Chapter 3 focuses on K2ZnSe2O8, with an ML-estimated fundamental band gap of 5.4 electronvolts.